Machine-learned estimates follow: all values approximate what the named method would give, and none is a calculation or measurement. Some random noise has been added.

ML-HSE06 | a single Al interstitial immediately neighbouring Al substituting for Ga in β-Ga2O3 (remark: all defects neutral) | defect-defect binding energy | 0.9 eV
For a system consisting of the nearest-neighbour configuration of interstitial Hf and Li substituting for Ge in SiGe, the ML-HSE06 complex binding energy (sum of the two neutral formation energies minus that of the neutral pair) is about 3.2 eV.
Q: What is the ML-HSE06 complex binding energy (sum of the two neutral formation energies minus that of the neutral pair) for bulk hexagonal BN with Sb at a site normally held by N sitting right next to F occupying one N site? A: 1.98 eV.
In the ML-HSE06 description of CdTe containing the Co interstitial and one Bi atom in place of a host Te atom as nearest neighbours (remark: all defects neutral), the pairwise binding energy is 1.7 eV.
If ML-r2SCAN+rVV10 is used for W(110) deposited over S at 11.1 atoms per nm² on Pd2Si(0001) (Fe2P structure) (remark: this method has passed no lab check, and failed one on pairs that react), the resulting relaxed adhesion energy (work per area to split the interface, minimized over which surface keeps the impurity) is 1.03 J/m2.
